# Approximate values from a learned model for real and hypothetical materials

We ran ML-r²SCAN on Zn5Pt4Hf (P4/mmm, No. 123) and found that its B_0 is 178 GPa.
When PbCs2Si (I-42d, No. 122) is calculated with ML-r2SCAN+rVV10, the B_0 is 13 GPa.
We ran ML-r²SCAN on Ga3RhAc (C2/m, No. 12) and found that its B_0 is 90 GPa.
When VCrGdCaO6 (Pc, No. 7) is calculated with ML-r2SCAN+U, the B_0 is 194 GPa.
When ZnLi21Ba3O13 (Amm2, No. 38) is calculated with ML-r²SCAN, the B_0 is 70 GPa.
We ran ML-r²SCAN on ZrHfCa2Na4O8 (P2/m, No. 10) and found that its B_0 is 96 GPa.
We ran ML-r²SCAN on In14GaSn (P4/mmm) and found that its B_0 is 40 GPa.
When SnInSiSb (P4/nmm, No. 129) is calculated with ML-r2SCAN+rVV10, the B_0 is 51 GPa.